Machine-learning estimates, not calculations

We ran ML-estimated HSE06 on F on As's site next to interstitial Na in CuAu-I ordered InGaAs2 [P-4m2] (an ordered alloy) and found that its binding energy (positive if they attract) (between neutral defects) is 0.49 eV.
We ran estimated HSE06 on chlorine at a sulfur site paired with titanium in place of one tungsten atom in bulk 2H-WS2 and found that its energy gain upon Cl_S(+1) + Ti_W(-2) → Cl_S–Ti_W(-1) is 1.55 eV.
When the first-neighbour pair formed by N occupying one P site and one Cu atom in an interstitial position in zinc-blende InP is calculated with estimated HSE06, the E_B (neutral) is 0.12 eV.
When diffusing F interstitials with charge -1 in Sc2O3 [Ia-3] (bixbyite) is calculated with ML-HSE06, the activation energy for migration is 1.73 eV.